Estimated by a model fitted to DFT

Within surrogate r²SCAN+rVV10, tetragonal Ti5Te4(100) deposited on hexagonal TaB2(10-12) is found to have a work of separation of 1.42 J/m².

Within surrogate r²SCAN+rVV10, γ′-Cu3Al(001) deposited on α-CdP2(100) (remark: this method failed a lab check: work of separation) is found to have a work of separation of 1.28 J/m².

rhombohedral As(0001) deposited on cubic Fe(100) was studied in surrogate r²SCAN+rVV10, where its work of separation equals 2.07 J/m².

Within surrogate r²SCAN+rVV10, hexagonal PbI2(0001) deposited on perovskite PrScO3(001) is found to have a work of separation of 0.43 J/m².

Within surrogate r²SCAN+rVV10, TiAl(101) on a N-terminated Ta2N(−12−11) substrate (remark: this method has passed no lab check, and failed one on pairs that react) is found to have a work of separation of 3.89 J/m².

Within surrogate r²SCAN+rVV10, pyrochlore Bi2Ru2O7(111) deposited on trigonal PtS2(0001) (remark: this method failed a lab check: work of separation) is found to have a work of separation of 0.99 J/m².

Within surrogate r²SCAN+rVV10, cubic Co2MnGa(110) deposited on hexagonal K3P(10-10) (remark: this method failed a lab check: work of separation) is found to have a work of separation of 0.72 J/m².

Within surrogate r²SCAN+rVV10, orthorhombic Mo2C(101) deposited on β-Zr2N2S(0001) (remark: this method failed a lab check: work of separation) is found to have a work of separation of 2.74 J/m².

Within surrogate r²SCAN+rVV10, cubic NbC(100) deposited on hexagonal NbB2(0001) is found to have a work of separation of 4.22 J/m².

Within surrogate r²SCAN+rVV10, Zn(0001) on a CaWO4(112) substrate (remark: this method failed a lab check: a work of adhesion's change between two substrates) is found to have a work of separation of 0.41 J/m².

Within surrogate r²SCAN+rVV10, P-6m2 TaN(10-10) on F-43m BeTe(100) (remark: this method failed a lab check: work of separation) is found to have a work of separation of 1.26 J/m².

cubic MgPd(110) deposited on cubic CeO2(110) was studied in surrogate r²SCAN+rVV10 (remark: this method failed a lab check: work of separation), where its work of separation equals 1.42 J/m².